# Estimates from a network trained on simulations for materials that may not exist

- TaCoRhGa [F-43m]: ML-r2SCAN reflectance (450 nm) 52.3 %
- TmZn35Ni28Pt7 [P4/mmm]: ML-r2SCAN reflectance (450 nm) 45.1 %
- Lu2Zr9Ti9Nb4 [P1]: ML-r2SCAN reflectance (450 nm) 56.9 %
- Mn3Cu [Immm]: ML-r2SCAN reflectance (450 nm) 47.7 %
- CaLa35Mg7In14Cu12 [Pbam]: ML-r2SCAN reflectance (450 nm) 54.3 %
- Mg3Ag2Al9 [Immm]: ML-r2SCAN reflectance (450 nm) 78.5 %
- Sr2AgAu3Sn4 [P-4m2]: ML-r2SCAN reflectance (450 nm) 45.5 %
- Hf3Zn5FeIr3Ru6 [Pmmn]: ML-r2SCAN reflectance (450 nm) 52.4 %
- Sr4Rh2Cu [R-3m]: ML-r2SCAN reflectance (450 nm) 49.5 %
- Tb2PtZn [Fm-3m]: ML-r2SCAN reflectance (450 nm) 34.8 %
- Ca8Mg3Ga26Co2 [Im-3m]: ML-r2SCAN reflectance (450 nm) 65.3 %
- HfNbMn4 [F-43m]: ML-r2SCAN reflectance (450 nm) 52.9 %
- Sr3LaCu12 [Fddd]: ML-r2SCAN reflectance (450 nm) 50.0 %
- Sr2Pt4Sn3 [Cmce]: ML-r2SCAN reflectance (450 nm) 44.0 %
- V2CrCo3Ag2 [Pn-3m]: ML-r2SCAN reflectance (450 nm) 60.3 %
- Ca21Y3Ag8Ir16 [I-4]: ML-r2SCAN reflectance (450 nm) 48.0 %
- Pd9SiSn2 [P4/mmm]: ML-r2SCAN reflectance (450 nm) 62.9 %
- Ti6IrCu [P-4m2]: ML-r2SCAN reflectance (450 nm) 49.2 %
- Hf5Cu6Ni4B5Au5 [Pnnm]: ML-r2SCAN reflectance (450 nm) 49.6 %
- LaScSe2 [R-3m]: ML-r²SCAN+rVV10 reflectance (450 nm) 11.0 %
- Ru3ScBi5 [P63/mcm]: ML-r²SCAN+rVV10 reflectance (450 nm) 52.1 %
- Pr3Ca2Si2 [P-31m]: ML-r2SCAN reflectance (450 nm) 45.4 %
- Ca2Au6Si3 [R-3c]: ML-r2SCAN reflectance (450 nm) 48.8 %
- Ca3PtGa3Si2 [P-62m]: ML-r2SCAN reflectance (450 nm) 52.7 %
- V4IrC2 [Cmcm]: ML-r2SCAN reflectance (450 nm) 54.8 %
- SrCaCu3 [Cmcm]: ML-r2SCAN reflectance (450 nm) 53.2 %
- Rh6Ga5Al [Pmna]: ML-r2SCAN reflectance (450 nm) 45.9 %
- Ga8C [I4/mmm]: ML-r2SCAN reflectance (450 nm) 81.9 %
- Rh12In [I4/mmm]: ML-r2SCAN reflectance (450 nm) 73.7 %
- Fe12Co6SnGe3Bi2 [I4mm]: ML-r2SCAN reflectance (450 nm) 51.0 %
- TiRuGe [P-62m]: ML-r2SCAN reflectance (450 nm) 56.2 %
- Ti2Ni5Rh [Pbam]: ML-r2SCAN reflectance (450 nm) 66.1 %